ML-r²SCAN gives Rh5Ge2 [C2/c, #15] a free-carrier plasma frequency of 2.58 eV.